These calculated values have been blurred a little, so none is exact

approximate HSE06 predicts that strontium incorporated on the zirconium sublattice neighboring lanthanum incorporated on the zirconium sublattice (SrZr–LaZr) in monoclinic ZrO₂ [P2₁/c] (remark: the host may rearrange around La_Zr–Sr_Zr(-1)) has an E(3-/-) - E_VBM of 1.48 eV.
approximate HSE06 predicts that phosphorus incorporated on the carbon sublattice neighboring gallium incorporated on the silicon sublattice (PC–GaSi) in 4H-SiC [P6₃mc] has an E_bind (neutral defects, positive if bound) of 3.71 eV.